ML-r²SCAN predicts that NiThMo3O12 (P6_3/m, #176) has a ZPE of 69.6 meV per atom.
ML-r²SCAN gives Sn2GeBi6Se10O5 (P1) a ZPE of 31.7 meV per atom.
ML-r²SCAN gives CuAlMg4S8 (Pnnm, #58) a ZPE of 43.9 meV per atom.
ML-r²SCAN predicts that Ga2GeO5 (Pnma, #62) has a ZPE of 75 meV per atom.
ML-r²SCAN+rVV10 gives Mn3HgGeS5 (C2/m, #12) a ZPE of 31.9 meV per atom.
ML-r²SCAN predicts that Y10MnSbPd9Ru2 (P-62m, #189) has a ZPE of 22.3 meV per atom.
ML-r²SCAN predicts that BaSr2Pd (Cmcm, #63) has a ZPE of 13.7 meV per atom.
ML-r²SCAN gives Ca13Mg6Si4W3N24 (P-1, #2) a ZPE of 72.5 meV per atom.
ML-r²SCAN predicts that Sr5Ga3Bi3O14 (P2_1, #4) has a ZPE of 52.6 meV per atom.
ML-r²SCAN predicts that ZnMnAl4S8 (F-43m, #216) has a ZPE of 48.3 meV per atom.
ML-r²SCAN predicts that Al6Pd2O (Pbcn) has a ZPE of 47.1 meV per atom.
ML-r²SCAN gives Ba8IrAu2Zn (P2/m, #10) a ZPE of 12.5 meV per atom.
ML-r²SCAN gives Cs2Ti(IO3)6 (R-3) a ZPE of 60.4 meV per atom.
ML-r²SCAN+rVV10 predicts that Cu2SiSe2S (Cmc2_1, #36) has a ZPE of 36.9 meV per atom.
ML-r²SCAN gives CaAg2SiSeS3 (P-1, #2) a ZPE of 34.9 meV per atom.
ML-r²SCAN gives Ba6Hf6Ti2BAsO26 (P-3m1) a ZPE of 64.5 meV per atom.
ML-r²SCAN predicts that Cs2Sn2BiSb3 (P-1, #2) has a ZPE of 15.3 meV per atom.
ML-r²SCAN+rVV10 gives YSbSe2 (Pmn2_1, #31) a ZPE of 22.4 meV per atom.
ML-r²SCAN gives Al6Co14Cu7Si3 (P63mc) a ZPE of 43.2 meV per atom.
ML-r²SCAN gives KRa4(ScO3)3 (Ama2, #40) a ZPE of 47.3 meV per atom.
ML-r²SCAN+rVV10 predicts that Zn2Be3Te5 (Ama2) has a ZPE of 39.7 meV per atom.
ML-r²SCAN predicts that LaSc(BO3)2 (R-3, #148) has a ZPE of 93 meV per atom.
ML-r²SCAN+U predicts that C2CoRuO6 (C2/m, #12) has a ZPE of 106 meV per atom.
ML-r²SCAN gives Ag2LaGaO4 (P-3m1) a ZPE of 49.4 meV per atom.